Estimates for ideal, clean interfaces

1. tetragonal WSi2 (101)/orthorhombic CaCl2 (100) interface: ML-r²SCAN+rVV10 (remark: this method failed a lab check: work of separation) work of separation (WoS) 0.35 J m⁻²
2. Cmcm TiSi2(010) on P42/mnm Ti2N(111): ML-r²SCAN+rVV10 work of separation (WoS) 3.91 J m⁻²
3. tetragonal MnGa (001)/fcc Au (100) interface: ML-r²SCAN+rVV10 work of separation (WoS) 3.58 J m⁻²
4. Cu (111) coating on ilmenite-type MgTiO3 (10−14): ML-r²SCAN+rVV10 (remark: this method failed a lab check: a work of adhesion's change between two substrates) interfacial cleavage energy 0.88 J m⁻²
5. cubic Nb3Al2C (100)/tetragonal CaMoO4 (112) interface: ML-r²SCAN+rVV10 (remark: this method failed a lab check: work of separation) work of separation (WoS) 1.76 J m⁻²
6. Au (111) coating on N-terminated antiperovskite-type Ti3AlN (111): ML-r²SCAN+rVV10 (remark: this method has passed no lab check, and failed one on pairs that react) interfacial cleavage energy 2.23 J m⁻²
7. monoclinic LaNbO4 (110)/orthorhombic BaCO3 (001) interface: ML-r²SCAN+rVV10 work of separation (WoS) 1.2 J m⁻²
8. cubic BaO (100)/perovskite YScO3 (100) interface: ML-r²SCAN+rVV10 work of separation (WoS) 1.05 J m⁻²
9. hexagonal Ti2AlC (0001)/cubic HfRu (100) interface: ML-r²SCAN+rVV10 work of separation (WoS) 5.07 J m⁻²
10. hexagonal Ru (10-11)/monoclinic BiVO4 (010) interface: ML-r²SCAN+rVV10 (remark: this method failed a lab check: work of separation) work of separation (WoS) 1.61 J m⁻²
11. Na (110) coating on Mo-terminated cubic perovskite-type SrMoO3 (001): ML-r²SCAN+rVV10 (remark: this method has passed no lab check, and failed one on pairs that react) interfacial cleavage energy 0.91 J m⁻²
12. I4/mcm W2B(001) on P4/nmm WO3(001): ML-r²SCAN+rVV10 (remark: this method failed a lab check: work of separation) work of separation (WoS) 1.99 J m⁻²
13. hexagonal Nb2AlC (0001)/zircon-type TaBO4 (100) interface: ML-r²SCAN+rVV10 (remark: this method failed a lab check: work of separation) work of separation (WoS) 2.61 J m⁻²
14. monoclinic TaAs2 (20-1)/CsCl-type NdCd (100) interface: ML-r²SCAN+rVV10 work of separation (WoS) 2.82 J m⁻²
15. hexagonal VB2 (10-11)/tetragonal CuAl2 (101) interface: ML-r²SCAN+rVV10 work of separation (WoS) 2.46 J m⁻²
16. tetragonal Bi2O2Se (101)/rhombohedral NaHoS2 (10-11) interface: ML-r²SCAN+rVV10 work of separation (WoS) 0.71 J m⁻²